Every entry in this file is a machine-learned estimate of what the listed functional would return, not a calculated or measured result. Some random noise has been added.

The E$_{bind}$ (neutral pair from neutral constituents, positive means attraction) obtained with ML-predicted HSE06 for the lanthanum–vacancy pair ($\mathrm{V_{Si}}$–$\mathrm{La_{Si}}$) in silicon-I is 3.3 eV.
The interstitial binding energy (relative to the existing neutral cluster and a distant neutral interstitial, positive if bound) for an extra oxygen atom between lattice sites attached to a vacancy with two Se on neighbouring lattice sites in germanium (Ge), according to ML-predicted HSE06, is 1.6 eV.
For the cadmium-gold pair (Cd_Si–Au_i) in zinc-blende Si0.5Ge0.5 (F-43m, chemically ordered alloy), the E_bind (positive = bound) for neutral pair from neutral constituents expected from ML-predicted HSE06 is 1.28 eV.
ML-predicted HSE06 predicts the capture energy (drop in energy on adding one neutral interstitial to the neutral cluster) for the defect in diamond cubic silicon made by adding one tantalum atom in an interstitial position to a monovacancy with one C substituted in its first shell to be about 4.5 eV.
Next is the (Al_i + Vac_Ge) complex in zinc-blende Si0.5Ge0.5 (an ordered alloy), where ML-predicted HSE06 puts the pairing energy (neutral pair from neutral constituents, positive = bound) at 4.71 eV.
